ML estimates for materials that may not exist (not simulated directly):

[ML-r²SCAN+rVV10] a-Si0.6La0.22B0.14Zr0.04O0.419N0.934 (remark: a learned potential made the glass): E_form = -1.81 eV atom⁻¹
[ML-QSGW] Na2TaNbTeSO12 in No. 2: estimated bandgap energy = 6.09 eV
[ML-r²SCAN] Y4Mo2Al3C3 (110) surface in No. 15: surface energy σ = 1.54 J/m2
[ML-r²SCAN+rVV10] amorphous Si7Se70Zr23 (remark: a learned potential made the glass): E = 26.0 GPa
[ML-r²SCAN] SrCu2As2 in No. 139: average linear thermal expansivity at T = 300 K = 20.4 ×10⁻⁶ K⁻¹
[ML-r²SCAN] NiAl12 in No. 204, neutral Ni vacancy (VNi), Ni-rich: formation energy E_f = 2.42 eV
[ML-r²SCAN+rVV10 with HSE06 band edges] orthorhombic OsP2(101)/chalcopyrite-type ZnSnSb2(110) interface: valence band offset (OsP2 relative to ZnSnSb2) = -0.47 eV
[ML-r²SCAN] Mo in No. 229, isolated Sb impurity: impurity solution energy relative to its pure element = 0.73 eV
[ML-r²SCAN+U] Li7V5O12 in No. 12: G = 82 GPa
[ML-r²SCAN] MgZrO3 in No. 62: average linear thermal expansivity at T = 300 K = 9.3 ×10⁻⁶ K⁻¹
[ML-r²SCAN] KCu4Se3 (001) surface in No. 123: surface energy σ = 0.31 J/m2
[ML-r²SCAN+rVV10] La4Ti31P3S33 in No. 8: estimated bandgap energy = 0.00 eV
[ML-HSE06 with spin–orbit coupling] Zn0.5625Mg0.4375Te/Hg0.5Mg0.5Se0.125Te0.875 heterostructure (substrate: CdTe(001)) (remark: this method failed a lab check): valence band offset (Zn0.5625Mg0.4375Te relative to Hg0.5Mg0.5Se0.125Te0.875) = -0.08 eV
[ML-r²SCAN+U] VBr2·2H2O in C2/m: effective mass of holes = 17.2 m0
[ML-r²SCAN+rVV10] Hg3BeS4 in P63mc: ΔHf = -0.41 eV atom⁻¹
[ML-r²SCAN] Mo2N in No. 60, neutral N vacancy (VN), N-rich: formation energy E_f = 1.53 eV